Machine-learning estimates, not calculations

estimated r2SCAN+rVV10 predicts that P42/mnm manganese(II) fluoride (100) with a P-6m2 gallium selenide (0001) overlayer has an ideal work of separation of 0.24 J/m2.
estimated r2SCAN+rVV10 gives P4/nmm lanthanum fluorosulfide (101) with a Pnnm iron diselenide (101) overlayer an ideal work of separation of 0.97 J/m2.
estimated r2SCAN+rVV10 gives Fd-3m silicon(100) with a Pm-3m HfRu(110) overlayer (remark: this method failed a lab check: work of separation) an ideal work of separation of 3.23 J/m2.
estimated r2SCAN+rVV10 gives Fm-3m magnesium sulfide (100) with an I-42m copper cadmium germanium selenide (001) overlayer an ideal work of separation of 0.37 J/m2.
estimated r2SCAN+rVV10 gives cadmium(0001) on lithium phosphate (110) (remark: this method failed a lab check: a work of adhesion's change between two substrates) an ideal work of separation of 0.36 J/m2.
estimated r2SCAN+rVV10 gives Cmce LaOS(201) with a Fdd2 Y3Ge5(001) overlayer (remark: this method failed a lab check: work of separation) an ideal work of separation of 1.92 J/m2.
estimated r2SCAN+rVV10 gives R-3m barium hexafluorogermanate (10-10) with a Pbca hafnium oxide (010) overlayer an ideal work of separation of 0.86 J/m2.
estimated r2SCAN+rVV10 gives Pmc21 ScAlN2(100) [wurtzite (11-20)] on Fd-3m Mg2GeO4(111) an ideal work of separation of 2.55 J/m2.
estimated r2SCAN+rVV10 gives F-43m TmNiSb(100) with a Fm-3m tantalum nitride (100) overlayer (remark: this method failed a lab check: work of separation) an ideal work of separation of 2.06 J/m2.
estimated r2SCAN+rVV10 gives I41/a calcium molybdate (112) with an Imm2 Cu2SnTe3(101) overlayer (remark: this method failed a lab check: work of separation) an ideal work of separation of 0.45 J/m2.
estimated r2SCAN+rVV10 predicts that I41/amd hafnium silicate (100) with an I41/amd scandium phosphate (100) overlayer has an ideal work of separation of 2.36 J/m2.
estimated r2SCAN+rVV10 predicts that Im-3m Ir3Ge7(100) with a Fm-3m niobium carbide (100) overlayer has an ideal work of separation of 1.57 J/m2.